# Learned estimates of DFT results for known or invented materials

crystal & space group & theory & result \\
\hline
Ta2O3(TeO3)2 & P21/c & ML-r2SCAN & estimated energy gap 3.6 eV \\
YMgGaS4 & Imma & ML-r2SCAN & hole effective mass 1.1 m_0 \\